These calculated values have been blurred a little, so none is exact

Formula	Space group	Case	Theory	Remark	Result
rutile GeO2	P42/mnm	N on O's site next to a vacancy of O	approximate HSE06	N_O–v_O(+4) may not be converged	E<sub>b</sub> (N<sub>O</sub><sup>2+</sup> + V<sub>O</sub><sup>2+</sup> → (N<sub>O</sub>-V<sub>O</sub>)<sup>4+</sup>, isolated defects minus complex) 0.36 eV
C	Fd-3m	Ge on C's site next to O on C's site	approximate HSE06	-	E<sub>b</sub> (Ge<sub>C</sub><sup>0</sup> + O<sub>C</sub><sup>0</sup> → (Ge<sub>C</sub>-O<sub>C</sub>)<sup>0</sup>, isolated defects minus complex) 1.83 eV